Estimates from a network trained on simulations for possibly hypothetical materials (not first-principles results).

When ScBN2 (P-1, no. 2) is calculated with ML-r2SCAN, the total (electronic + ionic) dielectric constant is 16.0.

When ordered Ba2CdSb0.75As0.25P (Cm, no. 8) (calculated at 300 K) is calculated with ML-r2SCAN+rVV10, the lattice thermal conductivity κ_pure of isotopically pure material is 1.16 W/m-K.

We ran ML-HSE06 + SOC on GaAs0.875Sb0.125/In0.0625Al0.4375Ga0.5P0.75Sb0.25 on Ge(001) (remark: this method failed a lab check) and found that its barrier height for electrons going from GaAs0.875Sb0.125 to In0.0625Al0.4375Ga0.5P0.75Sb0.25 is 0.19 eV.

When LuAgOS (P4/nmm, no. 129) is calculated with ML-r2SCAN (remark: without LO-TO splitting), the highest Γ-point phonon frequency is 553 1/cm.

When the amorphous ZrO2–Au3Sn interface is calculated with ML-r2SCAN (remark: a learned potential made the glass), the unrelaxed work of separation is 0.56 J m-2.

When Sr2Cu3InGe4 (P-4m2, no. 115) is calculated with ML-r2SCAN, the shear elastic modulus is 38.2 GPa.

We ran ML-r2SCAN on Tl2CuF8 (C2/m) and found that its mh* is 5.4 m0.

We ran ML-r2SCAN on SrMg3In20Ru4 (P4/mmm, no. 123) and found that its plasma frequency ωp is 3.05 eV.

We ran an ML model of an optimally tuned hybrid with spin-orbit coupling on LuCuO2 (R-3m, no. 166) and found that its estimated energy band gap is 4.37 eV.

When ordered Hf1.5Zr0.5ZnCu3Ni2 (C2/c, no. 15) is calculated with ML-r2SCAN, the B0 is 159 GPa.

When ordered Ba0.25Sr0.75O (Cmmm, no. 65) is calculated with ML-r2SCAN, the shear elastic modulus is 52 GPa.

When an amorphous SiO2/HfO2 gate stack with 50% Ba–50% Ti oxide dipole layer is calculated with ML-r2SCAN (remark: a learned potential made the glass; this method failed a lab check; the HfO2 is largely crystalline), the threshold voltage shift is -0.776 V.

We ran ML-r2SCAN on BaAsS3 (P1, no. 1) and found that its Tr(κL)/3 of the isotopically pure material at 300 K (BTE, r2SCAN functional) is 0.61 W/m-K.

We ran ML-r2SCAN with hybrid band edges on amorphous Ge0.8Sc0.2O1.16N0.5 on 4H-SiC (remark: a learned potential made the glass; this method failed a lab check) and found that its CBO (Ge0.8Sc0.2O1.16N0.5 relative to 4H-SiC) is -0.09 eV.

When BaTi2Se5 (R3m, no. 160) is calculated with ML-r2SCAN+D4, the shear elastic modulus is 19.9 GPa.

We ran ML-r2SCAN+rVV10 on a tetragonal BaZrN2 (001)/orthorhombic SiSe2 (010) stack (remark: this method failed a lab check) and found that its W_sep is 0.35 J m-2.

We ran ML-r2SCAN+rVV10 on the (100) surface of Cu3MnTe4 (I-42m) and found that its surface energy γ is 0.48 J m-2.

We ran ML-HSE06 + SOC on Ge/In0.375Ga0.625As on Ge(001) (remark: this method failed a lab check) and found that its barrier height for holes going from Ge to In0.375Ga0.625As is 0.39 eV.

When La3Y2Tl5Se10 (Pccn, no. 56) is calculated with ML-r2SCAN, the ε_inf is 7.91.

When the InAs1−xPx (x = 0.0625)/In0.5Al0.4375Ga0.0625As heterojunction, (001) orientation, at the in-plane lattice constant of InP is calculated with ML-HSE06 + SOC (remark: this method failed a lab check), the barrier height for holes going from InAs0.9375P0.0625 to In0.5Al0.4375Ga0.0625As is 0.35 eV.

When the ScCo3P2(11-3) surface (C2/m, no. 12) is calculated with ML-r2SCAN, the DFT-r2SCAN COOH adsorption energy is -2.14 eV.

When Al in the W matrix (T = 500 K) is calculated with ML-r2SCAN, the free energy change per solute atom on segregation from the bulk to grain boundaries is -0.57 eV.

We ran ML-r2SCAN with hybrid band edges on amorphous Al0.5Zn0.5O0.76N0.33 on 4H-SiC (remark: a learned potential made the glass; this method failed a lab check) and found that its CBO (Al0.5Zn0.5O0.76N0.33 relative to 4H-SiC) is -0.66 eV.

We ran ML-r2SCAN+rVV10 with HSE06 band edges on a Mg-on-Cd antisite defect in MgCd2Te3 (Cc, no. 9) (in the growth environment that most promotes this defect) (remark: further charges may be stable) and found that its E_form (EF at midgap) is 0.02 eV.

We ran ML-HSE06+D3 on GaCe2I2 (R-3m, no. 166) and found that its estimated energy band gap is 0.06 eV.

When Zr3Zn2In (P-3m1, no. 164) is calculated with ML-r2SCAN, the formation energy per atom is -0.30 eV atom⁻¹.

When Ga0.58Mg0.28B0.14O1.36 glass is calculated with ML-r2SCAN with HSE06's shift (remark: a learned potential made the glass; this method failed a lab check), the estimated Eg (Tauc) is 3.82 eV.

When a dilute Te solute in Ir (Fm-3m, no. 225) is calculated with ML-r2SCAN, the solution energy relative to the elemental solute is 2.58 eV.

We ran ML-r2SCAN+rVV10 on Cs3S2 (Pm) and found that its shear elastic modulus is 6.7 GPa.

When Ta9V3Fe4O36 (P-1, no. 2) is calculated with ML-r2SCAN+U, the shear elastic modulus is 61 GPa.

When crystalline ZrW on amorphous HfO2 with 4.5 O/nm² between them is calculated with ML-r2SCAN (remark: a learned potential made the glass), the unrelaxed work of separation is 3.59 J m-2.

We ran ML-r2SCAN on HfMgCuPd2Au (F-43m, no. 216) and found that its estimated energy band gap is 0.00 eV.